Estimated by a model fitted to DFT

Q: What does ML-r2SCAN+rVV10 give for an Au(110)/NbSb₂(201̄) stack?
A: The work of separation is 1.8 J/m².

Q: What does ML-r2SCAN+rVV10 give for F-43m TiPtGe(110) on F-43m TiCoSb(110)?
A: The work of separation is 4.5 J/m².

Q: What does ML-r2SCAN+rVV10 give for a ThIr₅(0001)/PrHg(110) stack?
A: The work of separation is 4 J/m².

Task: estimate the ML-r2SCAN+rVV10 result for a PrHg(100)/LaMg₃(110) stack.
Answer: work of separation 1.8 J/m²

Q: What does ML-r2SCAN+rVV10 give for a Nb₂GaC(0001)/Ni₃S₂(101̄1) stack?
A: The work of separation is 3.5 J/m².

Q: What does ML-r2SCAN+rVV10 give for Fm-3m Au(111) on Fm-3m TiN(100)?
A: The work of separation is 1.6 J/m².

Task: estimate the ML-r2SCAN+rVV10 result for a ZrSi₂(001)/hexagonal NbN(101̄0) stack.
Answer: work of separation 2.4 J/m²

Task: estimate the ML-r2SCAN+rVV10 result for a BaPd(010)/BaBiO₃(111) stack (remark: this method failed a lab check: work of separation).
Answer: work of separation 1.9 J/m²

Q: What does ML-r2SCAN+rVV10 give for a LaTaO₄(100)/BaZnF₄(110) stack?
A: The work of separation is 1.5 J/m².

Q: What does ML-r2SCAN+rVV10 give for a ZrH₂(101)/LaOBr(001) stack (remark: this method failed a lab check: work of separation)?
A: The work of separation is 0.4 J/m².

Task: estimate the ML-r2SCAN+rVV10 result for a NbRh₃(111)/Co₂FeAl(111) stack.
Answer: work of separation 4.1 J/m²

Task: estimate the ML-r2SCAN+rVV10 result for a rhombohedral Al₂O₃(0001)/Mg₃Sb₂(0001) stack.
Answer: work of separation 2.5 J/m²

Q: What does ML-r2SCAN+rVV10 give for R-3c LaCuO3(11-20) on Pm-3m VIr3(110)?
A: The work of separation is 3.9 J/m².

Task: estimate the ML-r2SCAN+rVV10 result for a LaCuO₃(011̄2)/Ir₃Ge₇(100) stack.
Answer: work of separation 3.2 J/m²

Task: estimate the ML-r2SCAN+rVV10 result for La(001) on top of YVO₄(100) (remark: this method failed a lab check: a work of adhesion's change between two substrates).
Answer: work of separation 1.6 J/m²

Q: What does ML-r2SCAN+rVV10 give for a Ti₆O(101̄0)/V₃Sn(100) stack?
A: The work of separation is 4.4 J/m².

Task: estimate the ML-r2SCAN+rVV10 result for a Mg₂Si(110)/Na₄OI₂(001) stack.
Answer: work of separation 0.2 J/m²

Q: What does ML-r2SCAN+rVV10 give for a TaN(101̄0) (P6̄2m)/AgAlSe₂(103) stack (remark: this method failed a lab check: work of separation)?
A: The work of separation is 2.2 J/m².

Q: What does ML-r2SCAN+rVV10 give for Pm-3m LaSn3(111) on P63/mmc Zr(0001)?
A: The work of separation is 2.6 J/m².

Task: estimate the ML-r2SCAN+rVV10 result for I41/amd YSi2(001) on P6/mmm TaB2(10-12).
Answer: work of separation 3 J/m²

Task: estimate the ML-r2SCAN+rVV10 result for a SrMg(110)/Co₂MnGe(110) stack.
Answer: work of separation 2.5 J/m²

Q: What does ML-r2SCAN+rVV10 give for R-3m PdCoO2(0001) on P-62m Pd2Ge(11-21)?
A: The work of separation is 4.1 J/m².

Q: What does ML-r2SCAN+rVV10 give for a Cu₃Au(110)/SiS₂(110) stack (remark: this method failed a lab check: work of separation)?
A: The work of separation is 0.5 J/m².

Task: estimate the ML-r2SCAN+rVV10 result for a cubic CdSe(110)/K₂Se(110) stack.
Answer: work of separation 0.6 J/m²